Surrogate-model predictions

surrogate r2SCAN gives Bi migration by the vacancy mechanism in TiN (Fm-3m) (rock-salt, on N's site, paired with a vacancy of N) a migration energy of 3.88 eV.
ML-predicted HSE06 gives the Ca_Mg substitutional defect next to a single Ni interstitial in rock-salt MgO (remark: shallow levels aren't counted) a thermodynamic charge transition level (+3/+2) from the valence band of 0.4 eV.
surrogate HSE06 predicts that the Hf_Ga-F_i pair in crystalline InGaZnO4, with Ga and Zn ordered in rows (remark: shallow levels aren't counted) has a transition level below conduction band (+2/+1) of 2.91 eV.
ML-HSE06 predicts that a vacancy left by a missing Al atom with Fe occupying one Al site as its nearest neighbour in θ-Al2O3 (remark: shallow levels aren't counted) has a +2/+1 thermodynamic level (from VBM) of 0.22 eV.
surrogate HSE06 gives a nearest-neighbor pair of an Y_Si substitution and a Si_N substitution in β-Si3N4 a binding energy of the pair in charge state 0 of 0.72 eV.
ML-predicted HSE06 predicts that the Ti_C substitutional defect adjacent to one Be atom in an interstitial position in diamond has a binding energy in the neutral charge state of 0.99 eV.
ML-predicted HSE06 gives S on Se's site next to W on Zn's site in zinc-blende ZnSe a binding energy of the pair in charge state 0 of 0.29 eV.
ML-HSE06 predicts that a single Ni interstitial with one Ta atom in place of a host Ga atom as its nearest neighbour in wurtzite GaN (P63mc) has a binding energy at E_F = the conduction band's bottom of 0.56 eV.
estimated HSE06 gives the As_Hf substitutional defect next to F occupying one O site in monoclinic HfO2 (remark: shallow levels aren't counted) a location of ε(+2/0) above the valence band edge of 3.01 eV.
estimated r2SCAN predicts that diffusing B interstitials with charge +3 in YF3 (orthorhombic) has a migration barrier of 1.04 eV.
surrogate r2SCAN gives interstitial As [+3] in TiO2 (P42/mnm) (rutile) a migration energy of 1.36 eV.
estimated HSE06 predicts that the nearest-neighbour configuration of one F atom in an interstitial position and the As_Ga substitutional defect in zinc-blende GaAs (remark: shallow levels aren't counted) has a transition level above valence band (0/-1) of 0.99 eV.